# Output of a DFT surrogate for real and hypothetical materials

At the ML-r2SCAN+rVV10 level, the vanadium (110)–iridium oxide (110) (rutile type) interface (remark: this method failed a lab check) shows a reversible work per unit area to separate the interface into two free surfaces of 5.4 J m-2.
According to ML-r2SCAN+rVV10, the potassium (110)–lanthanum phosphate (001) (monazite type) interface (remark: this method failed a lab check) has a reversible work per unit area to separate the interface into two free surfaces of 0.5 J m-2.
At the ML-r2SCAN+rVV10 level, the iridium (111)–lithium phosphate (010) (lithiophosphate type) interface (remark: this method failed a lab check) shows a reversible work per unit area to separate the interface into two free surfaces of 0.7 J m-2.
At the ML-r2SCAN+rVV10 level, the scandium trialuminide (111)–TaN-terminated tantalum nitride (101̄1) (tungsten carbide structure) interface (remark: this method failed a lab check) shows a reversible work per unit area to separate the interface into two free surfaces of 2.7 J m-2.
According to ML-r2SCAN+rVV10, the silver (001)–lithium phosphate (010) (lithiophosphate type) interface (remark: this method failed a lab check) has a reversible work per unit area to separate the interface into two free surfaces of 0.5 J m-2.
According to ML-r2SCAN+rVV10, the hafnium (0001)–silica (001) (α-cristobalite structure) interface (remark: this method failed a lab check) has a reversible work per unit area to separate the interface into two free surfaces of 3.1 J m-2.
At the ML-r2SCAN+rVV10 level, the osmium (0001)–yttrium monosilicide (111) (CrB type) interface (remark: this method failed a lab check) shows a reversible work per unit area to separate the interface into two free surfaces of 3.6 J m-2.
At the ML-r2SCAN+rVV10 level, the antimony (0001)–lead fluoride (110) (fluorite type) interface (remark: this method failed a lab check) shows a reversible work per unit area to separate the interface into two free surfaces of 0.2 J m-2.
At the ML-r2SCAN+rVV10 level, the rhodium (001)–Ti-terminated Ti₂AlC (0001) (211 MAX type) interface (remark: this method failed a lab check) shows a reversible work per unit area to separate the interface into two free surfaces of 6.4 J m-2.
According to ML-r2SCAN+rVV10, the rhodium (001)–tungsten trioxide (001) (monoclinic tungsten trioxide type) interface (remark: this method failed a lab check) has a reversible work per unit area to separate the interface into two free surfaces of 1.0 J m-2.
According to ML-r2SCAN+rVV10, the cadmium (0001)–germanium dioxide (100) (rutile structure) interface (remark: this method failed a lab check) has a reversible work per unit area to separate the interface into two free surfaces of 0.5 J m-2.
At the ML-r2SCAN+rVV10 level, Al(001) on O-ended PtCoO2(01−11) (delafossite structure) (remark: this method failed a lab check) shows a reversible work per unit area to separate the interface into two free surfaces of 3.3 J m-2.
At the ML-r2SCAN+rVV10 level, Au(111) on ZrC(110) (rock salt structure) (remark: this method failed a lab check) shows a reversible work per unit area to separate the interface into two free surfaces of 3.0 J m-2.
At the ML-r2SCAN+rVV10 level, the palladium (111)–zirconium carbide (001) (rock salt type) interface (remark: this method failed a lab check) shows a reversible work per unit area to separate the interface into two free surfaces of 3.2 J m-2.
According to ML-r2SCAN+rVV10, the tin (100)–magnesium tungstate (010) (wolframite type) interface (remark: this method failed a lab check) has a reversible work per unit area to separate the interface into two free surfaces of 0.4 J m-2.
At the ML-r2SCAN+rVV10 level, Ag(111) on ZrC(001) (rock salt structure) (remark: this method failed a lab check) shows a reversible work per unit area to separate the interface into two free surfaces of 1.7 J m-2.
At the ML-r2SCAN+rVV10 level, the cobalt aluminide (110)–TaN-terminated tantalum nitride (0001) (ε-TaN structure) interface (remark: this method failed a lab check) shows a reversible work per unit area to separate the interface into two free surfaces of 2.7 J m-2.
According to ML-r2SCAN+rVV10, the aluminum (111)–niobium carbide (001) (rock salt type) interface (remark: this method failed a lab check) has a reversible work per unit area to separate the interface into two free surfaces of 1.8 J m-2.
According to ML-r2SCAN+rVV10, the rhodium (111)–Si-terminated cobalt monosilicide (111) (FeSi type) interface (remark: this method failed a lab check) has a reversible work per unit area to separate the interface into two free surfaces of 4.3 J m-2.
At the ML-r2SCAN+rVV10 level, the nickel (111)–Ta-terminated ditantalum nitride (0001) (ε-Fe2N type) interface (remark: this method failed a lab check) shows a reversible work per unit area to separate the interface into two free surfaces of 5.7 J m-2.
At the ML-r2SCAN+rVV10 level, Ag(001) on CeO2(110) (fluorite structure) (remark: this method failed a lab check) shows a reversible work per unit area to separate the interface into two free surfaces of 0.9 J m-2.
At the ML-r2SCAN+rVV10 level, the magnesium (0001)–calcium oxide (110) (rock salt type) interface (remark: this method failed a lab check) shows a reversible work per unit area to separate the interface into two free surfaces of 1.3 J m-2.
According to ML-r2SCAN+rVV10, the copper (001)–barium tungstate (001) (scheelite type) interface (remark: this method failed a lab check) has a reversible work per unit area to separate the interface into two free surfaces of 0.6 J m-2.
According to ML-r2SCAN+rVV10, the ruthenium aluminide (110)–B-terminated tantalum diboride (0001) (aluminium diboride type) interface (remark: this method failed a lab check) has a reversible work per unit area to separate the interface into two free surfaces of 4.1 J m-2.
According to ML-r2SCAN+rVV10, the lithium (110)–Sr-terminated strontium hafnate (101) (orthorhombic perovskite type) interface (remark: this method failed a lab check) has a reversible work per unit area to separate the interface into two free surfaces of 1.0 J m-2.
According to ML-r2SCAN+rVV10, the nickel (111)–B-terminated niobium diboride (0001) (aluminium diboride type) interface (remark: this method failed a lab check) has a reversible work per unit area to separate the interface into two free surfaces of 4.5 J m-2.
At the ML-r2SCAN+rVV10 level, the rhodium (111)–titanium disilicide (111) (C54 structure) interface (remark: this method failed a lab check) shows a reversible work per unit area to separate the interface into two free surfaces of 4.6 J m-2.
At the ML-r2SCAN+rVV10 level, the palladium (111)–beryllium aluminate (101) (olivine type) interface (remark: this method failed a lab check) shows a reversible work per unit area to separate the interface into two free surfaces of 1.3 J m-2.
According to ML-r2SCAN+rVV10, the potassium (110)–Ti-terminated Ti₂AlN (0001) (211 MAX type) interface (remark: this method failed a lab check) has a reversible work per unit area to separate the interface into two free surfaces of 1.2 J m-2.
At the ML-r2SCAN+rVV10 level, Y(0001) on MgF2(101) (rutile structure) (remark: this method failed a lab check) shows a reversible work per unit area to separate the interface into two free surfaces of 1.1 J m-2.
At the ML-r2SCAN+rVV10 level, the gold (111)–TiAl-terminated Ti₃AlN (111) (antiperovskite type) interface (remark: this method failed a lab check) shows a reversible work per unit area to separate the interface into two free surfaces of 4.0 J m-2.
According to ML-r2SCAN+rVV10, the gold (001)–Si-terminated trimolybdenum silicide (110) (A15 type) interface (remark: this method failed a lab check) has a reversible work per unit area to separate the interface into two free surfaces of 2.8 J m-2.